Fe and Sb on each other's sites in Fe13Sb3 (Amm2) (charge: 0) was studied in ML-r²SCAN, where its energy to exchange two nearby atoms equals 0.76 eV. Within ML-r²SCAN, paired Ni-on-Be and Be-on-Ni antisites in Pt2Ni3Ga4Be6Tb5 (I4/mmm, no. 139) (charge: 0) is found to have an energy to exchange two nearby atoms of 0.37 eV. W and O on each other's sites in Lu2W3O12 (P21) (charge: 0) was studied in ML-r²SCAN, where its energy to exchange two nearby atoms equals 10.35 eV. Paired Ga-on-Ge and Ge-on-Ga antisites in Ge2Ga (Pnma, no. 62) (charge: 0) was studied in ML-r²SCAN, where its energy to exchange two nearby atoms equals 0.27 eV. Within ML-r²SCAN+rVV10, paired Zn-on-Sb and Sb-on-Zn antisites in In6ZnTi4Sb3As3 (I-4m2, no. 119) (charge: 0) is found to have an energy to exchange two nearby atoms of 1.05 eV. Within ML-r²SCAN, Hf and Co on each other's sites in Hf2Co5B4 (Fmmm) (charge: 0) is found to have an energy to exchange two nearby atoms of 3.17 eV. Paired Bi-on-S and S-on-Bi antisites in Bi2S3 (R-3m, no. 166) (charge: 0) was studied in ML-r²SCAN+rVV10, where its energy to exchange two nearby atoms equals 2.80 eV. Paired Te-on-La and La-on-Te antisites in Bi2Fe6La12Te9 (P3m1, no. 156) (charge: 0) was studied in ML-r²SCAN+rVV10, where its energy to exchange two nearby atoms equals 4.22 eV. Paired Zn-on-Mg and Mg-on-Zn antisites in ZnMgS2 (Pmc21, no. 26) (charge: 0) was studied in ML-r²SCAN+rVV10, where its energy to exchange two nearby atoms equals -0.02 eV. Within ML-r²SCAN, paired Cd-on-Ge and Ge-on-Cd antisites in CdGeP2 (I-42d, no. 122) (charge: 0) is found to have an energy to exchange two nearby atoms of 1.64 eV. Within ML-r²SCAN, Sc and Zr on each other's sites in ScZr4S8 (R-3m) (charge: 0) is found to have an energy to exchange two nearby atoms of -0.14 eV. Within ML-r²SCAN, paired Zr-on-W and W-on-Zr antisites in kappa-phase FeW4Zr9 (charge: 0) is found to have an energy to exchange two nearby atoms of 0.98 eV. Paired Ni-on-Zr and Zr-on-Ni antisites in NiZrSc4 (P4/mmm, no. 123) (charge: 0) was studied in ML-r²SCAN, where its energy to exchange two nearby atoms equals 0.92 eV. Within ML-r²SCAN, paired Ag-on-In and In-on-Ag antisites in In2Ag2Li (I4/mmm, no. 139) (charge: 0) is found to have an energy to exchange two nearby atoms of 0.32 eV. Paired O-on-Se and Se-on-O antisites in Bi2OSe2 (P43212, no. 96) (charge: 0) was studied in ML-r²SCAN+rVV10, where its energy to exchange two nearby atoms equals 1.73 eV. Within ML-r²SCAN+rVV10, paired Cd-on-Hg and Hg-on-Cd antisites in HgCdAs6Se10 (P2, no. 3) (charge: 0) is found to have an energy to exchange two nearby atoms of -0.02 eV. Within ML-r²SCAN, paired Sc-on-Y and Y-on-Sc antisites in Sc3YO6 (Ia-3, no. 206) (charge: 0) is found to have an energy to exchange two nearby atoms of -0.20 eV. Within ML-r²SCAN+rVV10, paired P-on-In and In-on-P antisites in In26MoLiP26 (F-43m, no. 216) (charge: 0) is found to have an energy to exchange two nearby atoms of 1.97 eV. Within ML-r²SCAN, paired Ta-on-Fe and Fe-on-Ta antisites in Fe6TaSc (Amm2, no. 38) (charge: 0) is found to have an energy to exchange two nearby atoms of 0.28 eV. Within ML-r²SCAN, paired Al-on-La and La-on-Al antisites in Al2La3 (P42/mnm, no. 136) (charge: 0) is found to have an energy to exchange two nearby atoms of 1.58 eV. Within ML-r²SCAN, paired Sc-on-Ti and Ti-on-Sc antisites in ScTi2N (P63/mmc, no. 194) (charge: 0) is found to have an energy to exchange two nearby atoms of 0.87 eV. Paired Co-on-Nb and Nb-on-Co antisites in Co3Nb (Pm-3m, no. 221) (charge: 0) was studied in ML-r²SCAN, where its energy to exchange two nearby atoms equals 1.66 eV. Paired Al-on-Cu and Cu-on-Al antisites in AlCu3Mg2 (P63/mmc, no. 194) (charge: 0) was studied in ML-r²SCAN, where its energy to exchange two nearby atoms equals 0.66 eV. Within ML-r²SCAN, Al and Be on each other's sites in BeAlON (Pca21) (charge: 0) is found to have an energy to exchange two nearby atoms of 0.67 eV. Within ML-r²SCAN, paired Ru-on-C and C-on-Ru antisites in zinc-blende RuC (charge: 0) is found to have an energy to exchange two nearby atoms of 4.55 eV. Within ML-r²SCAN, paired La-on-Ta and Ta-on-La antisites in TaLaO4 (I41/a, no. 88) (charge: 0) is found to have an energy to exchange two nearby atoms of 3.11 eV. Paired Ge-on-Hf and Hf-on-Ge antisites in Hf3GeO8 (I-42m, no. 121) (charge: 0) was studied in ML-r²SCAN, where its energy to exchange two nearby atoms equals 1.39 eV. Paired Zn-on-Mn and Mn-on-Zn antisites in Mn9Zn3O16 (P-4m2, no. 115) (charge: 0) was studied in ML-r²SCAN, where its energy to exchange two nearby atoms equals 0.28 eV. Paired Ir-on-Rh and Rh-on-Ir antisites in IrRhSrSi2 (I-4m2, no. 119) (charge: 0) was studied in ML-r²SCAN, where its energy to exchange two nearby atoms equals 0.11 eV. Paired Pd-on-Zn and Zn-on-Pd antisites in PdZnLa2O6 (P21/c, no. 14) (charge: 0) was studied in ML-r²SCAN, where its energy to exchange two nearby atoms equals 1.22 eV. Within ML-r²SCAN, Co and W on each other's sites in Co2W(CN)8 (I4/mcm) (charge: 0) is found to have an energy to exchange two nearby atoms of 2.85 eV. Paired B-on-Sc and Sc-on-B antisites in Sc2BO2 (R-3m, no. 166) (charge: 0) was studied in ML-r²SCAN, where its energy to exchange two nearby atoms equals 8.10 eV.